SrSnO3(001)–Tl(0001) interface
functional: ML-r2SCAN+rVV10
remark: this method failed a lab check
W_sep: 0.81 J m⁻²

ZnMoN2 (P63/mmc, #194)
functional: ML-r2SCAN+rVV10
mean κ_lat at 300 K with no phonon–isotope scattering (r2SCAN phonon BTE): 16.7 W/m·K